# ML estimates (not first-principles results)

ordered Hf<sub>0.125</sub>Zr<sub>0.875</sub>O<sub>2</sub> [P1], 300 K; ML-r2SCAN+U; median phonon mean free path for heat conduction: 49 nm